Machine-learning estimates, not calculations

* Al2O3 in C2/m, C migration by the vacancy mechanism, θ-phase, on O's site, paired with a vacancy of O, charge +2: estimated HSE migration barrier 2.68 eV
* diamond cubic Si in Fd-3m, Pt on Si's site next to vanadium (V, which isn't a vacancy) on Si's site: surrogate HSE binding energy (positive if they attract) (Fermi level at mid-gap) 1.06 eV